| compound | symmetry | theory | nc(589 nm) |
|---|---|---|---|
| SrSnF4 | R-3m | ML-r²SCAN shifted to the HSE06 gap | 1.74 |